Learned estimates of DFT results for possibly hypothetical materials

[ML-r2SCAN] Ga3Rh4Mn (R-3m): plasma frequency ωp = 4.14 eV
[ML-r2SCAN] MnVSb (C2/m): plasma frequency ωp = 2.52 eV
[ML-r2SCAN] Zn2Cr2Si7 (C2/m): plasma frequency ωp = 2.03 eV
[ML-r2SCAN] RhBa2Ge (P21/m): plasma frequency ωp = 2.52 eV
[ML-r2SCAN+rVV10] Ge29Sb15Te8Se7 (Fmm2): plasma frequency ωp = 1.95 eV
[ML-r2SCAN] Fe3In14Mn21S2 (I4/mmm): plasma frequency ωp = 2.32 eV
[ML-r2SCAN] In15Zn20Al5Ca6Ba4 (I-4m2): plasma frequency ωp = 2.88 eV
[ML-r2SCAN] In4Zn7Y3 (C2/m): plasma frequency ωp = 3.59 eV
[ML-r2SCAN] Ga6Sr2Ge (C2/m): plasma frequency ωp = 4.23 eV
[ML-r2SCAN, from the Fermi surface] Al5Cu3Zr (Pnma): ⟨ħω_p⟩ = 3.32 eV
[ML-r2SCAN] Fe2Ge (I4/mmm): plasma frequency ωp = 6.04 eV
[ML-r2SCAN] Ca9V2As12Pt6W8 (C2/m): plasma frequency ωp = 1.73 eV